Output of a DFT surrogate for possibly hypothetical materials.

We ran ML-r2SCAN on Y2MnSi2 (C2/m) and found that its Young modulus is 167 GPa.

When MgZrNiPt (F-43m) is calculated with ML-r2SCAN, the Young modulus is 135 GPa.

We ran ML-r2SCAN on Bi2SO6 (P21/c) and found that its Young modulus is 43.8 GPa.

When CaTi(CrO4)3 (R3c) is calculated with ML-r2SCAN, the Young modulus is 50 GPa.

When Ca3MgSe4 (Pm-3m) is calculated with ML-r²SCAN+rVV10, the Young modulus is 96 GPa.

When Cr6Bi2SeO6 (P-31m) is calculated with ML-r2SCAN, the Young modulus is 87 GPa.

We ran ML-r2SCAN on Te5GaBi2 (I4/mcm) and found that its Young modulus is 34.7 GPa.

When Y16MnGe11 (P-4) is calculated with ML-LDA, the Young modulus is 116 GPa.

We ran ML-r²SCAN+rVV10 on VRu2O6 (P-3m1) and found that its Young modulus is 287 GPa.

When SrCoNiPd2 (I-4m2) is calculated with ML-r2SCAN, the Young modulus is 89 GPa.

When KAgSnS3 (Pc) is calculated with ML-r2SCAN, the Young modulus is 27.5 GPa.

We ran ML-r²SCAN+U on BaCuNiGe3O9 (Fdd2) and found that its Young modulus is 104 GPa.